# Approximate values from a learned model for real and hypothetical materials

Calculations on BaCaSe2 [P6_3/mmc] with ML-r2SCAN+rVV10 yield an elastic constant (C44) of 32.8 GPa.
With ML-r2SCAN meta-GGA, we obtain for Na2P [P-6m2] an elastic constant (C44) of 16.9 GPa.
With ML-r2SCAN meta-GGA, we obtain for V2NiRh3 [Cmmm] an elastic constant (C44) of 157.6 GPa.
Calculations on YMgRh2Co2 [P-3m1] with ML-r2SCAN meta-GGA yield an elastic constant (C44) of 36.5 GPa.